Learned estimates of DFT results.

Co1 Eu8 Nb1 O39 Rb1 Ta10 Tl3 (space group P1, no. 1) | ML-DFT (r2SCAN) | formation energy -3.00 eV/atom
SiC2N4(100)/SrSe(100) heterointerface, fit 2 | ML-r2SCAN+rVV10 with HSE06 band edges | valence-band edge of the film above that of the substrate -1.41 eV
ThSe(100) grown on In(101) | ML-r2SCAN+rVV10 (remark: this method failed a lab check) | work of separation 1.22 J/m^2
Br6 Fr1 Ta1 (space group C2/c, no. 15) | ML-r2SCAN and r2SCAN+rVV10 | electronic part of the relative permittivity (εel) 4.14
Fe1 O6 Si2 Zn1 (space group C2/c, no. 15) | ML-r2SCAN+U | effective hole mass 30.1 m_0
CdAs2(100)/Ag2BaSnSe4(010) heterointerface | ML-r2SCAN+rVV10 with HSE06 band edges | valence-band edge of the film above that of the substrate -0.38 eV
Ca2 O6 Rb3 U1 (space group C2/m, no. 12) | ML-r2SCAN+U | effective mass of electrons 3.2 m_0
Ge (space group Cmce, no. 64), (010)-oriented surface | ML-r2SCAN+rVV10 | VBM depth below vacuum 4.75 eV